Estimates, from a fitted model

# ML-estimated elastic constant C44 [GPa]; ML-estimated Debye temperature [K]; ML-estimated formation enthalpy per atom [eV/atom]
MnGa2SnO6 is 60 460 -2.09
Zr3Pd8In is 68 255 -0.79
Er0.6Gd0.4Si1.67 is 60 358 -0.70
Cu0.82Au0.18 is 68 293 -0.05
PtC2H6Cl2 is 5.8 195 -0.31
Mg0.22Nb0.78PbO3 is 59 328 -2.29
PbMg0.09Nb0.91O3 is 50 317 -2.29
Ce0.61La0.39 is 18.7 134 -0.06